Approximate values from a learned model for real and hypothetical materials (not first-principles results).

Calculations on crystalline Sr3ZrP4 on amorphous Al2O3 with 4.5 O/nm² between them with ML-r2SCAN (remark: a learned potential made the glass) yield a W$_{sep}$ (unrelaxed) of 2.61 J m-2.
With ML-r2SCAN, we obtain for hexagonal Sc$_{5}$Al$_{3}$Ge$_{3}$Pt$_{18}$S$_{7}$ (space group P$\bar{6}$2m, no. 189) a modulus of rigidity of 47.8 GPa.
With ML-r2SCAN+rVV10, we obtain for amorphous Hf42La25Mo24Ti9 oxide (remark: a learned potential made the glass) a density ρ of 7.02 g/cm3.
With ML-r2SCAN, we obtain for the (111) surface of Co2AsGe (space group Fm-3m) an E$_{surf}$ of 0.79 J m-2.
Calculations on trigonal La$_{3}$IrSi$_{6}$O$_{18}$ (space group P3, no. 143) with ML-r2SCAN yield a predicted bandgap energy of 2.70 eV.
With ML-r2SCAN, we obtain for a neutral Al vacancy in Al2CTe (space group I-42d) (Al-rich) an E$_{form}$ of 4.06 eV.
Calculations on orthorhombic NaTl$_{3}$O$_{2}$ (space group Ibam, no. 72) with ML-r2SCAN (remark: without LO-TO splitting) yield a highest Γ-point phonon frequency of 403 cm⁻¹.
Calculations on monoclinic CsAsF (space group P2/m, no. 10) with ML-r2SCAN yield a heat of formation of -1.89 eV/atom.